VInAgPS$_{7}$ in Imm2; ML-r²SCAN; static dielectric constant κ: 11
Ca5B4O10F2 in C2/c, (100) surface, from the bulk band edges; ML-r²SCAN; ionisation energy: 5.9 eV
Cu$_{2}$CdPbS$_{4}$ in Pmn2$_{1}$, single Cu ↔ Cd site swap, charge: 0; ML-r²SCAN; ΔE for site exchange of a nearby atom pair: 0.1 eV
Ti$_{3}$Tc$_{6}$Ni$_{3}$Sb$_{2}$Pd$_{6}$ in P$\bar{3}$m1; ML-r²SCAN; predicted E$_{g}$: 0.0 eV
La$_{2}$AgAl$_{3}$ in R$\bar{3}$m, (02$\bar{2}$1) face; an ML model of the study of adsorption in HSE06+D4 (starting from r2SCAN's structures); OH adsorption energy (HSE06+D4): -2.0 eV
Rb$_{2}$CuSnO$_{4}$ in Pca2$_{1}$, (201) face; ML-r²SCAN; surface energy γ: 0.5 J m-2
Na$_{5}$AlReF$_{12}$ in P2$_{1}$/c; ML-r2SCAN+rVV10, averaged at 300 K; mean hole effective mass m$_{h}$*: 34 m_e
GeSi2N4 in Cc, neutral N vacancy, N-rich; ML-r²SCAN; defect formation energy: 4.2 eV
PbFeV(N$_{2}$O$_{7}$)$_{2}$ in P1; ML-r2SCAN+U; hole effective mass: 11 m_e
LaSiSb in Cmcm, (111) face; ML-r²SCAN; electron work function: 3.6 eV
Cd$_{2}$SeTe(001) with a PtSn$_{4}$ overlayer; ML-r2SCAN with HSE06 band edges (remark: this method failed a lab check); electron injection barrier: 0.0 eV
Cu$_{2}$TiS$_{3}$ in C2/m, Mg$_{Cu}$ defect; ML-r2SCAN with HSE06 band edges (remark: further charges may be stable); (+1/0) defect level above the top of the valence band: 0.9 eV